- GaAs1−xSbx (x = 0.375)/Zn0.625Cd0.3125Mg0.0625Se heterojunction, (001) orientation, at the in-plane lattice constant of GaSb: ML-HSE06 with spin–orbit coupling (remark: this method failed a lab check) electron barrier from the first layer into the second layer 0.23 eV